amorphous Zr59Zn36W5 oxide by ML-r²SCAN+rVV10 (remark: a learned potential made the glass) → modulus of elasticity 118 GPa